Calculated results with some random noise added

* monoclinic HfO2, Ca on Hf's site next to N on O's site: approximate HSE06 binding energy (positive if they attract) (Ca_Hf(-2) + N_O(-1) → Ca_Hf–N_O(-3)) -0.73 eV
* α-Al2O3, nearest-neighbor pair of zinc substituting for aluminum and substitutional carbon on the oxygen sublattice: approximate HSE06 position of the +1/-1 level above the VBM 3.51 eV